Machine-learning estimates, not calculations

crystal; method; remark; result
Ccce AuSn4(010) on P42/ncm AuI(001); ML-estimated r2SCAN+rVV10; this method failed a lab check: work of separation; separation work 0.23 J/m²
B2O3(01−11) (trigonal boria type) covered by TiAl(101); ML-estimated r2SCAN+rVV10; this method failed a lab check: a work of adhesion's change between two substrates; ideal work of separation (W_sep) 0.62 J/m²
Cmcm BaZnOS(010) on P63/m Si3N4(10-10); ML-estimated r2SCAN+rVV10; -; separation work 1.11 J/m²
Ta3N5(110) with a Cu3Au(100) overlayer; ML-estimated r2SCAN+rVV10; this method failed a lab check: work of separation; separation work 1.96 J/m²
Pnma LaInO3(001) on Pnma LaLuO3(100); ML-estimated r2SCAN+rVV10; -; separation work 2.59 J/m²
MoO3(100) with an Ag2BaSnS4(100) overlayer; ML-estimated r2SCAN+rVV10; -; separation work 0.31 J/m²
Fm-3m Pt(100) on Fm-3m Co2MnGe(110); ML-estimated r2SCAN+rVV10; -; separation work 4.66 J/m²
Y(0001) on ZnGa2O4(001) (spinel structure); ML-estimated r2SCAN+rVV10; this method failed a lab check: a work of adhesion's change between two substrates; ideal work of separation (W_sep) 2.48 J/m²